Estimated by a model fitted to DFT

rhombohedral NaTlO₂(101̄4)/cubic gallium arsenide (110) stack; ML-predicted r²SCAN+rVV10; work of separation: 0.49 J/m²
orthorhombic yttrium monosilicide (010)/hexagonal ruthenium(101̄0) stack; ML-predicted r²SCAN+rVV10; work of separation: 4.17 J/m²
rhombohedral bismuth(0001)/hexagonal perovskite Ba₅Ta₄O₁₅(0001) stack; ML-predicted r²SCAN+rVV10 (remark: this method failed a lab check: work of separation); work of separation: 0.31 J/m²
Na(110) on LaGaO3(120) (orthorhombic perovskite structure); ML-predicted r²SCAN+rVV10 (remark: this method failed a lab check: a work of adhesion's change between two substrates); work of separation: 0.92 J/m²
tetragonal CsAgO(110)/trigonal tin disulfide (0001) stack; ML-predicted r²SCAN+rVV10; work of separation: 0.37 J/m²
Cmcm ZrSi2(010) on Fm-3m ThP(100); ML-predicted r²SCAN+rVV10; work of separation: 1.91 J/m²
F-43m TaRuSb(110) on R-3m Ca2PI(10-14); ML-predicted r²SCAN+rVV10; work of separation: 1.14 J/m²
rhombohedral boron subphosphide (101̄1)/titanium dioxide (110) [P4₂/mnm] stack; ML-predicted r²SCAN+rVV10; work of separation: 2.13 J/m²
thallium(0001)/caesium chloride-type ruthenium monosilicide (110) interface; ML-predicted r²SCAN+rVV10 (remark: this method has passed no lab check, and failed one on pairs that react); work of separation: 1.44 J/m²
trigonal samarium oxysulfide (011̄1)/orthorhombic copper antimony disulfide (100) stack; ML-predicted r²SCAN+rVV10; work of separation: 0.72 J/m²
Cu3Au(111) on Nb-ended NbB2(0001) (aluminium diboride structure); ML-predicted r²SCAN+rVV10 (remark: this method has passed no lab check, and failed one on pairs that react); work of separation: 4.14 J/m²
orthorhombic platinum digermanide (010)/C49 zirconium disilicide (021) stack; ML-predicted r²SCAN+rVV10; work of separation: 1.97 J/m²
bcc lithium(110)/WC-type molybdenum phosphide (101̄1) stack; ML-predicted r²SCAN+rVV10; work of separation: 2.26 J/m²
cubic TbHg(111)/cubic PtAl(111) stack; ML-predicted r²SCAN+rVV10; work of separation: 3.36 J/m²
orthorhombic Pd₃S(001)/tetragonal tungsten disilicide (101) stack; ML-predicted r²SCAN+rVV10; work of separation: 3.15 J/m²
AuCu3-type TmIn₃(110)/orthorhombic Pd₃S(001) stack; ML-predicted r²SCAN+rVV10; work of separation: 3.21 J/m²
L21 Co₂FeSi(111)/cubic PtAl(111) stack; ML-predicted r²SCAN+rVV10; work of separation: 4.49 J/m²
orthorhombic palladium monosilicide (011)/cubic aluminum phosphide (100) stack; ML-predicted r²SCAN+rVV10 (remark: this method failed a lab check: work of separation); work of separation: 1.87 J/m²
Na(110) on InTaO4(−111) (wolframite structure); ML-predicted r²SCAN+rVV10 (remark: this method failed a lab check: a work of adhesion's change between two substrates); work of separation: 1.49 J/m²
R-3m B6P(0001) on P21/m V2O5(001); ML-predicted r²SCAN+rVV10; work of separation: 1.83 J/m²
sodium(110)/MnP-type palladium monosilicide (011) interface; ML-predicted r²SCAN+rVV10 (remark: this method has passed no lab check, and failed one on pairs that react); work of separation: 1.57 J/m²
hexagonal BaAg₅(112̄1)/tetragonal Nb₅Te₄(110) stack; ML-predicted r²SCAN+rVV10; work of separation: 1.1 J/m²
titanium disilicide (001) [Cmcm]/rhombohedral RbLuSe₂(101̄1) stack; ML-predicted r²SCAN+rVV10 (remark: this method failed a lab check: work of separation); work of separation: 0.33 J/m²
orthorhombic nickel germanide (101)/tetragonal Sr₄As₂O(110) stack; ML-predicted r²SCAN+rVV10 (remark: this method failed a lab check: work of separation); work of separation: 1.18 J/m²